{"compound": "amorphous Si25As28Se47", "method": "ML-r2SCAN with HSE06's shift", "remark": "a learned potential made the glass; this method failed a lab check", "predicted optical gap E_opt from Tauc extrapolation [eV]": 1.91}
{"compound": "GaAs0.1875Sb0.8125/InAs on In0.25Ga0.75P(001)", "method": "ML-HSE06 + spin-orbit coupling", "remark": "this method failed a lab check", "VBM of GaAs0.1875Sb0.8125 relative to InAs [eV]": 0.65}
{"compound": "Ca2B2Se5", "space_group": "Pbca, orthorhombic", "system": "(1 0 0) surface plane", "method": "ML-r2SCAN+rVV10", "E_vac − E_VBM [eV]": 5.53}
{"compound": "C6H6Au2N4Sn", "space_group": "C2/c, monoclinic", "method": "ML-r2SCAN+rVV10", "effective mass of holes [m0]": 0.82}